ML-r2SCAN+U and HSE06 gives Ti2Zn3GeO9 (P-1) a static k value of 22.0.
ML-r2SCAN+rVV10 with HSE06 band edges predicts that Ir(001) on Ca-ended CaTiO3(010) (orthorhombic perovskite structure) has a Schottky barrier Φn of 1.22 eV.
ML-r2SCAN+rVV10 predicts that Sc3BiS6 (Cmc2_1) has a CBM effective mass of 1.19 m₀.
ML-r2SCAN+rVV10 gives a-SiO2-B2O3-Al2O3 (29.7 mol% B2O3 and 5.4 mol% Al2O3, balance SiO2) (remark: a learned potential made the glass) a Young's modulus E of 45.0 GPa.
ML-DFT (r2SCAN) gives MnTi2Hf2N5 (C2/m) a predicted bandgap energy of 0.00 eV.
ML-DFT (r2SCAN) predicts that the (0001) surface plane of PbPt3O7 (R-3) has an E_surf of 0.10 J m-2.
ML-r2SCAN+rVV10 gives Y8Co3SiBi6 (I-4) a predicted bandgap energy of 0.00 eV.
ML-r2SCAN+rVV10 with HSE06 band edges gives an aluminum phosphide (110)/barium tungstate (001) stack a VBO (AlP − BaWO4) of 3.50 eV.
an ML model of a dielectric-dependent hybrid+SOC predicts that the Ba0.5Ca0.5HfO3/lead titanate heterojunction on AgTaO3(001) (remark: this method failed a lab check) has a VBO (Ba0.5Ca0.5HfO3 − PbTiO3) of -1.50 eV.
ML-HSE06+SOC predicts that the SiGe (87.5% Ge)/SiGe (3.125% Ge) heterojunction on Ge(001) (remark: this method failed a lab check) has a VBO (Si0.125Ge0.875 − Si0.96875Ge0.03125) of 0.42 eV.
ML-hybrid DFT (HSE06) gives Sc4AsN3 (P6_3/mmc) a predicted bandgap energy of 0.00 eV.
ML-HSE06+SOC gives the indium arsenide/In0.3125Al0.6875As0.6875Sb0.3125 heterojunction on CdS(110) (remark: this method failed a lab check) a VBO (InAs − In0.3125Al0.6875As0.6875Sb0.3125) of 0.08 eV.
ML-DFT (r2SCAN) predicts that Ti5WO13 (P2/m) has a predicted bandgap energy of 2.00 eV.
ML-r2SCAN+rVV10 gives Ag at infinite dilution in Sb (R-3m) an E_sol relative to the pure solute element of 0.87 eV.
ML-DFT (r2SCAN) gives Ta4Al2ZnN (P-3m1) a formation energy from the elements of -0.46 eV atom⁻¹.
ML-r2SCAN+rVV10 gives the monolayer lead iodide/graphite interface an energy per unit area to separate the interface into unrelaxed slabs of 0.21 J m-2.
ML-r2SCAN with HSE06 band edges predicts that the Fe3Ge/O-terminated diamond(100) metal-semiconductor junction (remark: this method failed a lab check) has a Schottky barrier Φn of 3.18 eV.
ML-DFT (r2SCAN) predicts that Sc3SiSn (P4/mbm) has a bulk modulus of 84 GPa.
an ML model of a dielectric-dependent hybrid+SOC predicts that the PbZr0.25Ti0.75O3/NaTa0.25Nb0.75O3 heterojunction on SrTiO3(001) (remark: this method failed a lab check) has a CBO (NaTa0.25Nb0.75O3 − PbZr0.25Ti0.75O3) of -0.05 eV.
ML-r2SCAN+rVV10 gives a-La0.42Al0.22Hf0.21Zr0.15O1.53N0.1 (remark: a learned potential made the glass) a formation energy of -3.51 eV atom⁻¹.
ML-r2SCAN+rVV10 gives TlBi3B6Br2O13 (I-42m) a predicted bandgap energy of 2.90 eV.
ML-r2SCAN+rVV10 gives a-Al2O3-TiO2-La2O3 (30 mol% Al2O3 and 12.9 mol% La2O3, balance TiO2) (remark: a learned potential made the glass) a Young's modulus E of 118 GPa.
ML-DFT (r2SCAN) gives the (111) surface plane of Mg2Nb5O9 (P4/mmm) an E_surf of 1.49 J m-2.
ML-r2SCAN+rVV10 gives C6H8B2O4 (Cmm2) a CBM effective mass of 2.68 m₀.